Calculated results with some random noise added

compound, space group, case, method, remark, result
h-BN, P63/mmc, Mg on B's site next to interstitial H, approximate hybrid DFT (HSE06), -, E_bind (> 0 is attractive) for EF = Ev + Eg/2 3.66 eV
ordered Hf0.5Zr0.5O2, "Pc, #7", "diffusion of interstitial calcium, ordered ferroelectric, +2 charge state", approximate DFT (r2SCAN), "r2SCAN's barrier changed by +0.34 eV from the smaller supercell to the larger, so it may not be converged in the cell's size", [1 0 0] migration barrier 1.9 eV
2H-AlN, -, germanium–oxygen complex (GeAl–ON), approximate hybrid DFT (HSE06), -, ε(2+/0) − Ev 2.76 eV
wurtzite GaN, -, lithium–tin complex (LiGa–SnGa), approximate hybrid DFT (HSE06), -, E_bind (> 0 is attractive) for neutral pair from neutral constituents 3.96 eV